Q: What does ML-HSE06 give for amorphous Si51Al40Ti9 oxynitride with 25% N (remark: a learned potential made the glass)?
A: The predicted band gap including tail states is 3.39 eV.